About these data: all values are estimated by a machine-learned model of the named method and are neither calculated nor measured. Some random noise has been added.

Note on copper(001) bonded to vanadium nitride (110) (rock salt structure) with an amount of chlorine equivalent to 0.14 ML in between (remark: not checked against measurements): work of adhesion (energy per area to part the interface into relaxed surfaces, leaving the impurity where the energy is lower) with ML-predicted r2SCAN is 1.2 J/m2.
As for a layer of gold(111) on a substrate of barium tungstate (001) (scheelite structure) with carbon at an areal density of 9.5 nm^-2 sandwiched between them (remark: not checked against measurements), the separation energy per unit area (after relaxation, impurity kept on the side that minimizes the energy) with ML-predicted r2SCAN comes out at about 0.1 J/m2.
At the ML-predicted r²SCAN+rVV10 level, the relaxed separation work for gold(111) on vanadium carbide (001) (rock salt structure) with oxygen impurities at 2.3e14 cm⁻² where the two meet (remark: this method has passed no lab check, and failed one on pairs that react) is 0.9 J/m2.
ML-predicted r2SCAN predicts the impurity-modified work of separation for an interface holding hydrogen at a dose of 1.2e15 cm^-2 between nickel monoaluminide (110) and yttrium diboride (10-11) (aluminium diboride structure) (remark: not checked against measurements) to be 0.9 J/m2.
Note that the ML-predicted r2SCAN relaxed interfacial work of separation for a film of iridium(001) on titanium nitride (001) (rock salt structure) with 6.2e14 atoms/cm² of boron at the interface (remark: not checked against measurements) is about 1.8 J/m2.
The short answer is that the ML-predicted r2SCAN relaxed separation work for copper(111) deposited over carbon at 5.2 atoms per nm² on titanium dioxide (110) (rutile structure) (remark: not checked against measurements) is 1.0 J/m2.
This section concerns the ruthenium(0001)/calcium fluoride (111) (fluorite structure) boundary decorated with chromium at a dose of 1.0e15 cm^-2 (remark: not checked against measurements), whose relaxed separation work (lower of the values for leaving the impurity on the film or on the substrate) in ML-predicted r2SCAN is 0.8 J/m2.
Here the work of separation (relaxed separated slabs minus the joined interface, per unit area, with the impurity on its preferred side) for indium(101) on Ti-terminated pentatitanium trisilicide (0001) (Mn5Si3 structure) with 1.1e15 atoms/cm² of carbon between them (remark: not checked against measurements) is given by ML-predicted r2SCAN as 0.88 J/m2.
The short answer is that the ML-predicted r²SCAN+rVV10 work of separation for iridium(111) in contact with calcium tungstate (001) (scheelite structure) across an interface containing chlorine impurities at 2.4e14 cm⁻² (remark: this method failed a lab check: a work of adhesion's change between two substrates) is about 0.3 J/m2.
As for an interface holding 2.4e14 atoms/cm² of chlorine between bismuth(0001) and molybdenum disilicide (110) (molybdenum disilicide structure) (remark: this method has passed no lab check, and failed one on pairs that react), the relaxed separation work (lower of the values for leaving the impurity on the film or on the substrate) with ML-predicted r²SCAN+rVV10 comes out at about 0.5 J/m2.
Our ML-predicted r2SCAN estimate of the relaxed work of separation for tungsten(110) on B-terminated ditungsten boride (001) (CuAl2 structure) with 3.2e14 oxygen atoms per square centimetre where the two meet (remark: not checked against measurements) is 3.1 J/m2.
The value we adopt for the ML-predicted r2SCAN relaxed work of separation (cost per unit area of detaching the film, with the impurity on the more favourable face) of the tin(100)/silicon carbide (11-20) (4H structure) junction incorporating 1.0e15 sulfur atoms per square centimetre (remark: not checked against measurements) is 0.2 J/m2.
Evaluating the relaxed work of separation for the indium(101)/Sr-terminated strontium molybdate(IV) (001) (cubic perovskite structure) interface after the addition of oxygen impurities at 6.4e14 cm⁻² (remark: not checked against measurements) with ML-predicted r2SCAN gives 1.20 J/m2.
